* bilayer MnSb2Se4: ML-r²SCAN+rVV10 (remark: this method failed a lab check) W_sep 0.307 J/m^2